Approximate values from a learned model for real and hypothetical materials (not first-principles results):

Calculations on Sr2Fe6O11 (C2) with ML-HSE06 yield a predicted E_g of 3.55 eV.

With ML-HSE06, we obtain for Na2Tl2SnTe4 (Fmm2) a predicted E_g of 1.12 eV.

With ML-HSE06, we obtain for TlAs3O6 (C2/c) a predicted E_g of 4.18 eV.

With ML-HSE06, we obtain for Ac6Si3Pb3S19 (Pc) a predicted E_g of 2.74 eV.